Machine-learning estimates, not calculations

baddeleyite-type HfO2, vacancy–Ni complex (V_Hf–Ni_i) by estimated HSE06 (remark: shallow levels aren't counted) → (−/2−) double acceptor level above the valence band 1.97 eV
corundum (Al2O3), P–vacancy complex (P_O–V_Al) by ML-predicted HSE06 (remark: shallow levels aren't counted) → (0/−) acceptor level above the valence band 3.18 eV
4H-SiC (space group P63mc), O on C's site next to interstitial Fe by surrogate HSE06 → binding energy (isolated defects minus complex) for O_C^{2+} + Fe_i^{+} ⇌ (O_C-Fe_i)^{3+} -1.1 eV